{"formula": "tetragonal TiAl(001)/cubic Si(100) Schottky contact", "xc": "ML-r²SCAN+rVV10 with HSE06 band edges", "remark": "this method failed a lab check", "n-SBH [eV]": 0.4}
{"formula": "ZnO(11−20)–NiAl(110) interface", "xc": "ML-r²SCAN+rVV10 with HSE06 band edges", "n-SBH [eV]": -0.1}
{"formula": "hexagonal LiO(10-12) with an orthorhombic RuSb2(110) overlayer", "xc": "ML-r²SCAN+rVV10 with HSE06 band edges", "valence band discontinuity ΔEv (positive if higher in RuSb2) [eV]": 1.8}
{"formula": "hafnium niobium oxide glass (Hf0.54Nb0.46O2.23)", "xc": "ML-r²SCAN with HSE06's shift", "remark": "a learned potential made the glass; this method failed a lab check", "predicted Tauc bandgap Eg [eV]": 4.3}
{"formula": "Y2Mg3AgGa4", "sg": "P-4m2", "xc": "ML-r2SCAN", "plasma energy ħω_p [eV]": 4.5}
{"formula": "lanthanum indate (LaInO3)", "sg": "No. 194", "xc": "ML-HSE06, on the structure from r²SCAN+U", "high-frequency dielectric constant": 3.9}
{"formula": "amorphous Sn32Te28Al28Ga12 oxide", "xc": "ML-r²SCAN+rVV10", "remark": "a learned potential made the glass", "formation energy per atom [eV per atom]": -2.0}
{"formula": "Y8Zr24Cu4Ir3Rh9", "sg": "No. 25", "case": "(111) surface plane", "xc": "ML-r2SCAN", "work function Φ [eV]": 3.3}
{"formula": "crystalline ScVN2/a-HfO2 stack, with 2 O/nm² at the interface", "xc": "ML-r2SCAN", "remark": "a learned potential made the glass", "unrelaxed Wad [J/m^2]": 3.4}
{"formula": "cubic Ca(111) grown on rhombohedral B6As(0001), lattice match 2", "xc": "ML-r²SCAN+rVV10", "remark": "this method failed a lab check", "work of separation [J/m^2]": 2.8}
{"formula": "Se-Ge-Mg glass (26 at.% Ge and 8 at.% Mg, balance Se)", "xc": "ML-r²SCAN+D3", "remark": "a learned potential made the glass", "formation energy per atom [eV per atom]": -0.3}
{"formula": "ZnRh2SnO6", "sg": "No. 146", "case": "(0001) surface plane, from the bulk band edges", "xc": "ML-HSE06", "E_vac − E_VBM [eV]": 6.4}